Surrogate-model predictions

Li(110) on Mo-ended Mo3Si(001) (A15 structure) by estimated r²SCAN+rVV10 (remark: this method has passed no lab check, and failed one on pairs that react) => W_sep 2.12 J/m2